Surrogate-model predictions

| crystal | space group | system | theory | remark | result |
|---|---|---|---|---|---|
| hafnon (hafnium orthosilicate) | - | complex of substitutional Cu on the Hf site and substitutional Sc on the Hf site | surrogate HSE06 | - | association energy (energy cost of separating the pair) for Cu_{Hf}^{-2} + Sc_{Hf}^{-1} -> (Cu_{Hf}-Sc_{Hf})^{-3} -0.41 eV |
| rock-salt magnesia | - | complex of substitutional In on the Mg site and substitutional Nb on the Mg site | ML-predicted HSE06 | shallow levels aren't counted | charge-state transition level (+2/+1) referenced to the VBM 4.92 eV |
| zinc-blende ZnS | - | S-vacancy-assisted migration of S-site F, charge state +3 | ML-r²SCAN | - | migration barrier 1.65 eV |
| rhombohedral lanthanum aluminum oxide | - | interstitial Au diffusion, charge state -1 | ML-predicted r²SCAN | - | migration barrier 1.25 eV |
| alpha-quartz silicon dioxide | - | complex of substitutional C on the Si site and C at an interstitial site | ML-predicted HSE06 | - | association energy (energy cost of separating the pair) for C_{Si}^{0} + C_{i}^{+1} -> (C_{Si}-C_{i})^{+1} 2.42 eV |
| cubic indium sesquioxide | - | complex of substitutional Al on the In site and substitutional La on the In site | surrogate HSE06 | shallow levels aren't counted | charge-state transition level (+1/0) referenced to the VBM 0.63 eV |
| InGaZnO4 | P2/m | Be on Zn's site next to Nb on Zn's site, an ordered alloy | surrogate HSE06 | - | association energy (energy cost of separating the pair) for Be_{Zn}^{0} + Nb_{Zn}^{+1} -> (Be_{Zn}-Nb_{Zn})^{+1} 0.19 eV |
| 2H-molybdenum(IV) sulfide | - | complex of substitutional Sn on the Mo site and a vacant Mo site | ML-estimated HSE06 | - | association energy (energy cost of separating the pair) for neutral defects 0.99 eV |
| cubic diamond (carbon) | - | complex of a substitutional Mg impurity and Fe at an interstitial site | ML-HSE06 | shallow levels aren't counted | charge-state transition level (+1/0) referenced to the VBM 1.68 eV |
| monoclinic hafnium dioxide | P2_1/c | complex of substitutional Lu on the Hf site and substitutional N on the O site | ML-HSE06 | shallow levels aren't counted | charge-state transition level (+1/-2) under the CBM 3.61 eV |
| diamond cubic elemental silicon | - | complex of F at an interstitial site and Fe at an interstitial site | ML-predicted HSE06 | - | association energy (energy cost of separating the pair) for F_{i}^{+1} + Fe_{i}^{0} -> (F_{i}-Fe_{i})^{+1} 0.45 eV |
| monoclinic zirconium oxide | - | complex of substitutional Fe on the Zr site and the O self-interstitial | ML-estimated HSE06 | shallow levels aren't counted | charge-state transition level (+2/+1) referenced to the VBM 0.79 eV |
| 4H-carborundum | - | complex of substitutional Ge on the C site and a vacant Si site | estimated HSE06 | shallow levels aren't counted | charge-state transition level (-1/-2) under the CBM 0.8 eV |
| zircon-type ZrSiO4 | - | complex of substitutional Y on the Si site and Cr at an interstitial site | ML-estimated HSE06 | - | association energy (energy cost of separating the pair) for neutral defects 4.46 eV |
| cuprite dicopper oxide | - | interstitial W diffusion, charge state 0 | ML-predicted r²SCAN | - | migration barrier 0.98 eV |
| beta-gallia | C2/m | complex of substitutional Mg on the Ga site and substitutional Sc on the Ga site | surrogate HSE06 | - | association energy (energy cost of separating the pair) for neutral defects 0.06 eV |
| sapphire (aluminium oxide) | - | complex of substitutional Fe on the Al site and the O self-interstitial | estimated HSE06 | shallow levels aren't counted | charge-state transition level (+2/+1) referenced to the VBM 0.51 eV |
| tetragonal strontium titanium oxide | - | interstitial As diffusion, charge state +5 | ML-HSE06 | - | migration barrier 1.88 eV |
| zinc-blende GaAs | F-43m | Ag on Ga's site next to interstitial N | estimated HSE06 | shallow levels aren't counted | charge-state transition level (-1/-2) under the CBM 0.28 eV |
| diamond-cubic germanium | Fd-3m | complex of a substitutional O impurity and a substitutional Ti impurity | ML-estimated HSE06 | - | association energy (energy cost of separating the pair) for O_{Ge}^{-2} + Ti_{Ge}^{0} -> (O_{Ge}-Ti_{Ge})^{-2} 1.15 eV |
| anatase titania | - | interstitial As diffusion, charge state +3 | ML-HSE06 | - | migration barrier 1.49 eV |
| HfZrO4 | Pc | P on O's site next to Y on Hf's site, an ordered alloy | surrogate HSE06 | shallow levels aren't counted | charge-state transition level (+2/0) referenced to the VBM 2.65 eV |
| hexagonal gallium(III) nitride | - | complex of substitutional Li on the Ga site and substitutional Y on the Ga site | ML-predicted HSE06 | - | association energy (energy cost of separating the pair) for Li_{Ga}^{-1} + Y_{Ga}^{0} -> (Li_{Ga}-Y_{Ga})^{-1} 0.24 eV |
| alpha-quartz germanium oxide | - | complex of substitutional Ti on the Ge site and the O self-interstitial | ML-estimated HSE06 | shallow levels aren't counted | charge-state transition level (+1/0) referenced to the VBM 1.62 eV |
| 2H-tungsten(IV) selenide | P6_3/mmc | complex of substitutional Ag on the W site and substitutional S on the Se site | surrogate HSE06 | shallow levels aren't counted | charge-state transition level (0/-1) referenced to the VBM 0.49 eV |
| wurtzite zinc(II) oxide | P6_3mc | complex of substitutional Ag on the Zn site and F at an interstitial site | estimated HSE06 | - | association energy (energy cost of separating the pair) for Ag_{Zn}^{0} + F_{i}^{-1} -> (Ag_{Zn}-F_{i})^{-1} 0.55 eV |
| h-BN | P63/mmc | Zr on B's site next to interstitial O | estimated HSE06 | shallow levels aren't counted | charge-state transition level (+1/-1) referenced to the VBM 2.03 eV |
| β-trisilicon tetranitride | P6_3/m | nitrogen divacancy | ML-estimated HSE06 | - | association energy (energy cost of separating the pair) for Va_{N}^{0} + Va_{N}^{0} -> (Va_{N}-Va_{N})^{0} 1.67 eV |
| cubic boron monoarsenide | - | complex of substitutional F on the As site and substitutional Y on the B site | ML-predicted HSE06 | shallow levels aren't counted | charge-state transition level (+1/0) referenced to the VBM 0.68 eV |
| zinc-blende gallium(III) antimonide | - | interstitial B diffusion, charge state -1 | ML-r²SCAN | - | migration barrier 0.6 eV |
| zinc-blende ZnTe | - | Zn-vacancy-assisted migration of Zn-site W, charge state -2 | ML-predicted r²SCAN | - | migration barrier 1.58 eV |
| rutile stannic oxide | - | complex of substitutional Ca on the Sn site and F at an interstitial site | estimated HSE06 | - | association energy (energy cost of separating the pair) for Fermi energy at the conduction band edge -0.31 eV |